ML estimates (not first-principles results)

With ML-r²SCAN, we obtain for ScRh₂Ir₈ (C2/m) a product of resistivity and electron mean free path along the least favourable axis of 13 ×10⁻¹⁶ Ω m².